Crystal & Symmetry & Theory & Remark & Result \\
\hline
ErS on InAlAs2(110) & - & ML-r2SCAN meta-GGA & - & energy per unit interface area 0.31 J/m² \\
Ag4ZrS4 & I-42m & ML-r2SCAN meta-GGA & - & total (electronic + ionic) dielectric constant 8.6 \\
monolayer Bi2Se3 on ZrTe2 & - & ML-r²SCAN+rVV10 with HSE06 band edges & this method failed a lab check & electron barrier height -0.36 eV \\
LaMg$_{3}$Ga$_{2}$ & Cmmm & ML-r2SCAN meta-GGA & - & plasma frequency 3.89 eV \\